# Surrogate-model predictions for possibly hypothetical materials (not simulated directly)

When dipotassium oxide (K2O) (space group Fm-3m, cubic) is calculated with ML-r2SCAN+rVV10 and r2SCAN, the total intensity of the IR-active modes is 823 km/mol.

We ran ML-r2SCAN+rVV10 and r2SCAN on FrCdCl3 (space group Pm-3m, cubic) and found that its total intensity of the IR-active modes is 700 km/mol.

We ran ML-r2SCAN+rVV10 and r2SCAN on NaAlGeTe4 (space group I-4, tetragonal) and found that its total intensity of the IR-active modes is 1302 km/mol.

We ran ML-r2SCAN+rVV10 and r2SCAN on KYZnTe3 (space group Cmcm, orthorhombic) and found that its total intensity of the IR-active modes is 1021 km/mol.

When Zn2CuBiO4 (space group P1, triclinic) is calculated with ML-r2SCAN, the total intensity of the IR-active modes is 4442 km/mol.

We ran ML-r2SCAN+rVV10 and r2SCAN on cesium cadmium triiodide (CsCdI3) (space group Pm-3m, cubic) and found that its total intensity of the IR-active modes is 474 km/mol.

We ran ML-r2SCAN on K3NaZr2O6 (space group C2/c, monoclinic) and found that its total intensity of the IR-active modes is 8460 km/mol.

When KAg2S2 (space group I41/amd, tetragonal) is calculated with ML-r2SCAN+rVV10 and r2SCAN, the total intensity of the IR-active modes is 680 km/mol.

We ran ML-r2SCAN+rVV10 and HSE06 on C8H10I2MnN4O2 (space group C2/c, monoclinic) and found that its total intensity of the IR-active modes is 7855 km/mol.

When NiAlGaO4 (space group P1) is calculated with ML-r2SCAN+U and HSE06, the total intensity of the IR-active modes is 4652 km/mol.

We ran ML-r2SCAN and HSE06 on Gd5Lu11O24 (space group P1, triclinic) and found that its total intensity of the IR-active modes is 30461 km/mol.

We ran ML-r2SCAN and HSE06 on LiEu2(CO2)Br3 (space group Fd-3m, cubic) and found that its total intensity of the IR-active modes is 4730 km/mol.

We ran ML-r2SCAN on FrRb2As (space group Cmcm, orthorhombic) and found that its total intensity of the IR-active modes is 442 km/mol.

We ran ML-r2SCAN on Al2SnO4 (space group Cm, monoclinic) and found that its total intensity of the IR-active modes is 5388 km/mol.

When lithium vanadyl phosphate (LiVO(PO4)) (space group P21/c, monoclinic) is calculated with ML-r2SCAN+U and HSE06, the total intensity of the IR-active modes is 8844 km/mol.

When KAlAs2S5 (space group P1, triclinic) is calculated with ML-r2SCAN, the total intensity of the IR-active modes is 2774 km/mol.

When HgV2(P2O7)2 (space group P-1, triclinic) is calculated with ML-r2SCAN+U and HSE06, the total intensity of the IR-active modes is 20181 km/mol.

We ran ML-r2SCAN on C2H6NO4RbS2 (space group P21/c, monoclinic) and found that its total intensity of the IR-active modes is 4125 km/mol.

We ran ML-r2SCAN on Ag2MgGeTe4 (space group Pmn21, orthorhombic) and found that its total intensity of the IR-active modes is 963 km/mol.

When SnSeS (space group F-43m) is calculated with ML-r2SCAN+rVV10 and r2SCAN, the total intensity of the IR-active modes is 957 km/mol.

When Ag2ZrAsO4 (space group P1, triclinic) is calculated with ML-r2SCAN, the total intensity of the IR-active modes is 7507 km/mol.

We ran ML-r2SCAN+rVV10 and r2SCAN on BaSr3GaSiBiSe9 (space group P-1, triclinic) and found that its total intensity of the IR-active modes is 3600 km/mol.

When C16H14Cr2O4Se (space group P21/m) is calculated with ML-r2SCAN+rVV10 and HSE06, the total intensity of the IR-active modes is 3946 km/mol.

When NiVSbO6 (space group Pbcn, orthorhombic) is calculated with ML-r2SCAN+U and HSE06, the total intensity of the IR-active modes is 10032 km/mol.

When Zn2WO4 (space group P4122) is calculated with ML-r2SCAN+U and HSE06, the total intensity of the IR-active modes is 5709 km/mol.

When Li2CuBN2 (space group Cmc21, orthorhombic) is calculated with ML-r2SCAN, the total intensity of the IR-active modes is 4085 km/mol.

We ran ML-r2SCAN on Li2SrGeTe4 (space group I-42m, tetragonal) and found that its total intensity of the IR-active modes is 1727 km/mol.

When Cs2LiC6N9 (space group R3m, rhombohedral) is calculated with ML-r2SCAN, the total intensity of the IR-active modes is 6858 km/mol.

When PbCuScS3 (space group Cmcm, orthorhombic) is calculated with ML-r2SCAN, the total intensity of the IR-active modes is 3659 km/mol.

When AgMg2LaSe4 (space group I4/mmm) is calculated with ML-r2SCAN+rVV10 and r2SCAN, the total intensity of the IR-active modes is 3184 km/mol.

We ran ML-r2SCAN on PbSn3O8 (space group I-42m, tetragonal) and found that its total intensity of the IR-active modes is 9384 km/mol.

When GaSbS (space group P21/c) is calculated with ML-r2SCAN, the total intensity of the IR-active modes is 790 km/mol.